Surrogate-model predictions

With surrogate r²SCAN+rVV10, we obtain for the Ni3Si(110) [Pm-3m]/NaBr(110) [Fm-3m] interface (remark: this method failed a lab check: work of separation) a work of separation of 0.99 J/m^2. Calculations on Fm-3m HoAs(100) on Pnnm InS(010) with surrogate r²SCAN+rVV10 (remark: this method failed a lab check: work of separation) yield a work of separation of 0.69 J/m^2. Calculations on the SrRuO3(010) [Pnma]/GaAs(100) [F-43m] interface with surrogate r²SCAN+rVV10 (remark: this method failed a lab check: work of separation) yield a work of separation of 2.03 J/m^2. With surrogate r²SCAN+rVV10, we obtain for P63mc CdBr2(0001) [4H polytype] on P63/mmc BN(0001) a work of separation of 0.26 J/m^2. Calculations on Fm-3m DyH2(110) on P42/mnm MgH2(110) with surrogate r²SCAN+rVV10 (remark: this method failed a lab check: work of separation) yield a work of separation of 0.97 J/m^2. Calculations on the TmAu(110) [Pm-3m]/CuAl2(101) [I4/mcm] interface with surrogate r²SCAN+rVV10 yield a work of separation of 2.4 J/m^2. Calculations on the VB(010) [Cmcm]/ZrSiSe(001) [P4/nmm] interface with surrogate r²SCAN+rVV10 yield a work of separation of 2.02 J/m^2. With surrogate r²SCAN+rVV10, we obtain for the Hf(10-11) [P6_3/mmc]/RbTbSe2(0001) [R-3m] interface (remark: this method failed a lab check: work of separation) a work of separation of 0.4 J/m^2. Calculations on the Ti5Te4(100) [I4/m]/BaNb2O6(010) [C222_1] interface with surrogate r²SCAN+rVV10 (remark: this method failed a lab check: work of separation) yield a work of separation of 0.59 J/m^2. With surrogate r²SCAN+rVV10, we obtain for the WSi2(101) [I4/mmm]/YSe(100) [Fm-3m] interface a work of separation of 2.12 J/m^2. With surrogate r²SCAN+rVV10, we obtain for the TbZn(100) [Pm-3m]/Pd3Te2(010) [Cmcm] interface a work of separation of 3.32 J/m^2. Calculations on the CuAu(110) [P4/mmm]/YVO4(110) [I4_1/amd] interface with surrogate r²SCAN+rVV10 (remark: this method failed a lab check: work of separation) yield a work of separation of 0.77 J/m^2.